Rough figures, taken from calculations and perturbed at random

α-quartz SiO2, complex of As in place of one Si atom and B at a Si site by approximate HSE06 -> stabilization energy of the pair in As_Si(+1) + B_Si(-1) → As_Si–B_Si(0) 1.35 eV
ZrSiO4 (space group I41/amd), F replacing an O atom by approximate HSE06 (remark: the host may rearrange around F_O(-1)) -> transition level above valence band (+1/-1) 5 eV
4H-SiC (space group P63mc), nearest-neighbor pair of silicon replacing a carbon atom and aluminum on the silicon site by approximate HSE06 -> binding energy of the -1 complex -0.56 eV
monoclinic HfO2, La-on-Hf substitution immediately neighbouring an interstitial F atom by approximate HSE06 (remark: the host may rearrange around La_Hf–F_i(+1); a lower state of La_Hf–F_i(+1) may be missing; F_i(+1) can rearrange into a lower defect; F_i can rearrange into a lower defect) -> binding energy (positive if they attract) (La_Hf(0) + F_i(+1) → La_Hf–F_i(+1)) 2.9 eV
rhombohedral LaAlO3, first-neighbour pair formed by the N-on-O substitution and N substituting for O by approximate HSE06 -> transition level above valence band (+3/+2) 1.93 eV
germanium, C on Ge's site next to Ga on Ge's site by approximate HSE06 -> neutral complex dissociation energy 0.87 eV
In0.5Ga0.5As, with In and Ga in alternate (001) planes (the real alloy is mostly random), Zn_Ga-V_Ga complex by approximate HSE06 (remark: Zn_Ga–v_Ga(-1) can rearrange into a lower defect; Zn_Ga–v_Ga can rearrange into a lower defect; v_Ga can rearrange into a lower defect) -> neutral binding energy 0.03 eV
α-Al2O3 (space group R-3c), Hf atom occupying an Al site next to interstitial H by approximate HSE06 -> pair binding energy for a Fermi level at the valence band's top -0.41 eV
hafnon, HfSiO4, V_Hf defect as a nearest neighbour of a vacancy on the O sublattice by approximate HSE06 (remark: the host may rearrange around v_Hf–v_O(+2)) -> location of ε(+2/0) above the valence band edge 0.82 eV
hexagonal La2O3 (space group P-3m1), first-neighbour pair formed by Ge substituting for La and Ge at a site normally held by La by approximate HSE06 (remark: the host may rearrange around Ge_La–Ge_La(+3)) -> binding energy (positive if they attract) (Ge_La(+1) + Ge_La(+1) + h⁺ → Ge_La–Ge_La(+3)) 0.54 eV
Hf0.5Zr0.5O2 in hafnia's polar orthorhombic form, with Hf and Zr in alternate (001) planes, Ta occupying one Hf site in the first coordination shell of Sc at a site normally held by Hf by approximate HSE06 -> binding energy associated with Sc_Hf(-1) + Ta_Hf(0) → Sc_Hf–Ta_Hf(-1) -0.3 eV
tungstenite (WS2) (space group P63/mmc), substitutional Ta on the W site adjacent to a vacancy left by a missing W atom by approximate HSE06 -> transition level above valence band (-1/-2) 0.58 eV
hexagonal BN, N replacing a B atom next to Si replacing a B atom by approximate HSE06 -> defect-pair binding energy for N_B(0) + Si_B(+1) → N_B–Si_B(+1) 0.52 eV
β-Ga2O3, S_O-Ti_Ga pair by approximate HSE06 (remark: S_O–Ti_Ga(+5) may not be converged) -> ε(+5/+3) above the valence band maximum 1.43 eV
2H-WSe2, Cl on the Se site next to Mo on the W site by approximate HSE06 -> stabilization energy of the pair in Cl_Se(0) + Mo_W(0) → Cl_Se–Mo_W(0) -0.05 eV
MgO (space group Fm-3m), mobile interstitial Zr [+2], rock-salt, unpaired electrons: 2 by approximate r2SCAN (remark: In r2SCAN a form with the displaced host atom further from the guest, or the host further rearranged, lies up to 0.6 eV below the lowest compact form; If the spin changes on the way, to 0 unpaired electrons, the barrier in r2SCAN could be as low as 0.55 eV; If the spin changes on the way, to 0 unpaired electrons, the barrier in HSE06 could be as low as 0.45 eV) -> diffusion barrier (in all three dimensions) 1.25 eV